Output of a DFT surrogate for real and hypothetical materials

Compound & Symmetry & Method & Electron DOS effective mass [m_0] \\
\hline
PtCrTaO$_{6}$ & P-1 & ML-r2SCAN+U & 1.48 \\
KYClF$_{3}$ & Pbca & ML-r2SCAN meta-GGA & 1.12 \\
Ra$_{2}$LuTaO$_{6}$ & Fm-3m & ML-r2SCAN meta-GGA & 2.48 \\
Be$_{2}$GeO$_{4}$ & R-3 & ML-r2SCAN meta-GGA & 0.47 \\
Co$_{4}$AgPtO$_{8}$ & P1 & ML-r2SCAN+U & 3.1 \\
C9H18N2O3S & P21 & ML-r2SCAN+rVV10 & 7.3 \\
RaCaMgAs$_{2}$ & Cmc2$_{1}$ & ML-r2SCAN+rVV10 & 0.42 \\
Tl3Ca2UTe6 & C2/m & ML-r2SCAN+rVV10 & 6.9 \\
CdGa$_{2}$(As$_{2}$O$_{7}$)$_{2}$ & P-1 & ML-r2SCAN+U & 0.36 \\
LaW$_{3}$Ti$_{4}$O$_{12}$ & P1 & ML-r2SCAN+U & 7.5 \\
Ba$_{3}$CeTh$_{2}$N$_{6}$ & C2/m & ML-r2SCAN meta-GGA & 0.82 \\
CH$_{6}$N$_{5}$NaO$_{3}$ & C2/c & ML-r2SCAN+rVV10 & 10.2 \\
ordered LiGa$_{0.5}$In$_{0.5}$P$_{2}$O$_{7}$ & P1 & ML-r2SCAN+U & 0.60 \\
Y$_{3}$B$_{5}$O$_{12}$ & Ia-3d & ML-r2SCAN meta-GGA & 1.45 \\
Li2NiSn3O8 & R-3m & ML-r2SCAN+U & 0.35 \\
PdP$_{2}$O$_{7}$ & P2$_{1}$/c & ML-r2SCAN+U & 2.30 \\